Surrogate-model predictions

When P hopping between interstitial positions in β-silicon nitride (No. 176) (neutral charge state) is calculated with ML-predicted r2SCAN meta-GGA, the migration barrier is 0.69 eV.
We ran surrogate r2SCAN meta-GGA on Pd hopping between interstitial positions in polar orthorhombic hafnium oxide (No. 29) (3+ charge state) and found that its migration barrier is 2.69 eV.
We ran surrogate r2SCAN meta-GGA on Hf hopping between interstitial positions in ordered zinc-blende InGaAs2 (No. 115) (4+ charge state) and found that its migration barrier is 1.66 eV.
When La hopping between interstitial positions in zinc-blende boron arsenide (No. 216) (3+ charge state) is calculated with ML-estimated r2SCAN meta-GGA, the migration barrier is 2.28 eV.